Rough figures, taken from calculations and perturbed at random

## Hf0.5Zr0.5O2 in hafnia's polar orthorhombic form, with Hf and Zr in alternate (001) planes, Ti_Hf substitution paired with Y in place of one Hf atom
approximate HSE06 results
fixed-charge binding energy for Ti_Hf(0) + Y_Hf(0) → Ti_Hf–Y_Hf(0): -0.09 eV

## rock-salt MgO, nearest-neighbor pair of a V_Mg vacancy and a Sc_Mg substitution
approximate HSE06 results
binding energy when E_F lies at the valence band's top: -0.13 eV

## hexagonal La2O3 (space group P-3m1), Si_La-Y_La complex
approximate HSE06 results
remark: Si_La–Y_La(-1) has rearranged away from the named sites; the host may rearrange around Si_La–Y_La(-1); a level of Y_La(-1) may be missing
binding energy (positive if they attract) (Fermi level at the conduction band's bottom): -0.42 eV

## beta-Si3N4 (space group P63/m), B_Si-Ge_Si complex
approximate HSE06 results
binding energy in the neutral charge state: 0.23 eV

## 4H-SiC, nearest-neighbour configuration of an extra F atom between lattice sites and S at a site normally held by C
approximate HSE06 results
neutral binding energy: 4.09 eV

## β-Ga2O3, In-on-Ga substitution immediately neighbouring Mg at a site normally held by Ga
approximate HSE06 results
pair binding energy (In_Ga(0) + Mg_Ga(0) → In_Ga–Mg_Ga(0)): -0.07 eV

## orthorhombic Si2N2O, Al_Si-C_N complex
approximate HSE06 results
binding energy when E_F lies at mid-gap: -0.88 eV

## cubic Y2O3 (space group Ia-3), Ca_Y-Zr_Y complex
approximate HSE06 results
binding energy associated with Ca_Y(-1) + Zr_Y(-1) → Ca_Y–Zr_Y(-2): -0.36 eV

## ZrSiO4 (space group I41/amd), Al_Si-Al_Si pair
approximate HSE06 results
binding energy (positive if they attract) (Fermi level at mid-gap): -0.3 eV

## monoclinic HfO2, single Mg atom replacing Hf next to Sc on the Hf sublattice
approximate HSE06 results
pair binding energy (Mg_Hf(-2) + Sc_Hf(-1) → Mg_Hf–Sc_Hf(-3)): -0.13 eV

## In0.5Ga0.5As, with In and Ga in alternate (001) planes (the real alloy is mostly random), beryllium replacing a gallium atom paired with zinc on the gallium site
approximate HSE06 results
binding energy, neutral complex from neutral partners: -0.09 eV

## ZB InP, Mg_In-Mg_In complex
approximate HSE06 results
remark: the host may rearrange around Mg_In–Mg_In(0)
binding energy of the neutral pair: -0.25 eV

## tetragonal SnO, complex of a K_Sn substitution and an Y_Sn substitution
approximate HSE06 results
neutral binding energy: 0.94 eV

## cuprite Cu2O, complex of chlorine on the oxygen site and a hydrogen atom at an interstitial site
approximate HSE06 results
complex binding energy for total charge +2: 0.19 eV

## rutile GeO2, substitutional N on the O sublattice next to a vacancy on the O site
approximate HSE06 results
neutral complex dissociation energy: 1.24 eV

## cubic BN, single B vacancy immediately neighbouring the Be-on-B substitution
approximate HSE06 results
remark: Be_B–v_B can rearrange into a lower defect
charge-conserving binding energy for Be_B(-1) + v_B(+1) → Be_B–v_B(0): 0.52 eV